amorphous ZrO2 covered by largely disordered La, with 2 interfacial O atoms per nm² by ML-DFT-r2SCAN (remark: a learned potential made the glass; this method failed a lab check) => effective work function 3.49 eV
glassy 65HfO2–19SiO2–11BaO–5TiO2 (mol%) by ML-r2SCAN+rVV10 (remark: a learned potential made the glass) => mass density ρm 7.21 g/cm^3